Estimates, from a fitted model

The ML-estimated Debye temperature exhibited by NdSnAg is 255 K.